Surrogate-model predictions

cubic BN, Au atom at an interstitial site carrying total charge +1 | ML-estimated r2SCAN | migration barrier 1.68 eV
ZnO (P63mc), vacancy-mediated Sr diffusion, wurtzite, on Zn's site, paired with a vacancy of Zn, charge -2 | surrogate r2SCAN | energy barrier for diffusion (excluding formation) 1.47 eV
TiO2, F on the O site paired with a O vacancy in charge state +3, anatase | ML-estimated r2SCAN | migration barrier 1.35 eV
CaF2 (Fm-3m), interstitial Pd atom, q = 0, fluorite-type | ML-predicted r2SCAN | rate-limiting migration barrier 0.8 eV
zinc-blende GaAs, Co on interstitial sites with charge +3 | ML-HSE06 | migration barrier 1.14 eV